formula	functional	remark	W$_{sep}$ [J m⁻²]
YAlO$_3$(100) covered by Sb(0001)	ML-r²SCAN+rVV10	this method failed a lab check	0.43